Approximate values from a learned model (not simulated directly):

When the (10-12) surface of Zr2TaC3 in P-3m1 is calculated with ML-r2SCAN, the work function φ is 3.54 eV.
When Zn2SrBa3As3F27 in #2 is calculated with ML-r2SCAN, the modulus of rigidity (G) is 17.8 GPa.